Neural-network predictions for materials that may not exist

ML-r²SCAN with HSE06 band edges gives a Si-on-Ga substitution (Si$_\text{Ga}$) in cubic GaAl$_3$N$_4$ (P$\bar{4}$3m) (remark: further charges may be stable) a (+1/0) CTL above the VBM of 4.58 eV.
ML-DFT (r2SCAN) predicts that hexagonal ScZrS$_2$ (P6$_3$/mmc) has a ρ(300 K) of 56 uOhm cm.